{"compound": "CaLa₂Ag₁₅", "space_group": "Pmn2₁", "method": "ML-PBEsol", "volume [A^3/atom]": 20.0}
{"compound": "Ca₃AgO", "space_group": "Pm3̄m", "method": "ML-r2SCAN+rVV10", "figure of merit ρ0λ [×10⁻¹⁶ Ω m²]": 18.2}